Task: estimate the ML-r²SCAN result for InAlP2 (110) with a Ta2Ni overlayer.
Answer: interface energy 0.6 J m⁻²

Task: estimate the ML-r²SCAN result for ErZn12 on SiGe(001).
Answer: interface energy 0.8 J m⁻²

Task: estimate the ML-r²SCAN result for Ti3Pt5 on AlGaAs2(110).
Answer: interface energy 0.8 J m⁻²

Task: estimate the ML-r²SCAN result for Zr6FeAl2 on β-Ga2O3(100).
Answer: interface energy -3.3 J m⁻²

Task: estimate the ML-r²SCAN result for Ti3Pd5 on 3C-SiC(110).
Answer: interface energy 1.6 J m⁻²

Q: What does ML-r²SCAN give for ErAu on Si(110), with segregated Li?
A: The interface energy is 0.3 J m⁻².

Task: estimate the ML-r²SCAN result for GaAs (001) with a ScGe overlayer.
Answer: interface energy -0.3 J m⁻²

Task: estimate the ML-r²SCAN result for AlGaSb2 (001) with a Pd2Ga overlayer.
Answer: interface energy 0.4 J m⁻²

Q: What does ML-r²SCAN give for CdZnTe2 (001) with an Y overlayer?
A: The interface energy is -2.1 J m⁻².

Task: estimate the ML-r²SCAN result for ZnS (110) with a ScGa2 overlayer.
Answer: interface energy -0.1 J m⁻²

Q: What does ML-r²SCAN give for AlSb (001) with a ZrNi overlayer?
A: The interface energy is 0.3 J m⁻².

Q: What does ML-r²SCAN give for ZnSe (001) with a Sc5Pb3 overlayer?
A: The interface energy is -1.1 J m⁻².

Q: What does ML-r²SCAN give for CdZnTe2 (001) with a ZrPd3 overlayer?
A: The interface energy is 1.0 J m⁻².

Task: estimate the ML-r²SCAN result for InAlAs2 (001) with a ZrAs overlayer.
Answer: interface energy 0.8 J m⁻²

Task: estimate the ML-r²SCAN result for RhSn on AlGaAs2(001).
Answer: interface energy 0.9 J m⁻²

Task: estimate the ML-r²SCAN result for SiGe (001) with a Fe3Ge overlayer.
Answer: interface energy 2.2 J m⁻²

Q: What does ML-r²SCAN give for AlGaN2 (10-10) with a Ta2Ni overlayer?
A: The interface energy is 1.2 J m⁻².

Q: What does ML-r²SCAN give for Hf3Rh5 on AlGaAs2(110)?
A: The interface energy is 0.8 J m⁻².

Q: What does ML-r²SCAN give for AlGaN2 (0001) with a CuTe overlayer?
A: The interface energy is 1.5 J m⁻².

Q: What does ML-r²SCAN give for InP (110) with a Ni2Si overlayer?
A: The interface energy is 1.3 J m⁻².

Task: estimate the ML-r²SCAN result for CdSe (0001) with a RhGe overlayer.
Answer: interface energy 1.1 J m⁻²

Task: estimate the ML-r²SCAN result for Pd on Si(111), with segregated Mo.
Answer: interface energy -3.2 J m⁻²

Q: What does ML-r²SCAN give for InGaP2 (001) with a V3B2 overlayer?
A: The interface energy is 0.8 J m⁻².

Task: estimate the ML-r²SCAN result for ZnO (10-10) with a Cu2Sb overlayer.
Answer: interface energy 0.9 J m⁻²